Surrogate-model predictions

| Compound | Theory | Remark | Separation work [J/m^2] |
|---|---|---|---|
| orthorhombic CaCl2 (100)/orthorhombic SrH2 (011) interface | estimated r2SCAN+rVV10 | - | 0.78 |
| tetragonal MnO2 (100)/thortveitite-type In2Si2O7 (110) interface | estimated r2SCAN+rVV10 | - | 0.91 |
| tetragonal W2B (101)/orthorhombic TaVO5 (100) interface | estimated r2SCAN+rVV10 | this method failed a lab check: work of separation | 2.03 |
| Pm-3m LaMg(110) on Fm-3m Ba2MgWO6(111) | estimated r2SCAN+rVV10 | this method failed a lab check: work of separation | 1.68 |
| orthorhombic Pt2Ge3 (001)/tetragonal Sr4As2O (001) interface | estimated r2SCAN+rVV10 | this method failed a lab check: work of separation | 1.27 |
| cubic HfW2 (110)/skutterudite IrSb3 (110) interface | estimated r2SCAN+rVV10 | this method failed a lab check: work of separation | 3.67 |
| Cmcm Pd3S(111) on I4/mmm Ba2HfS4(110) | estimated r2SCAN+rVV10 | this method failed a lab check: work of separation | 1.4 |
| Pa-3 MgTe2(100) on P21/c TaON(100) | estimated r2SCAN+rVV10 | - | 1.11 |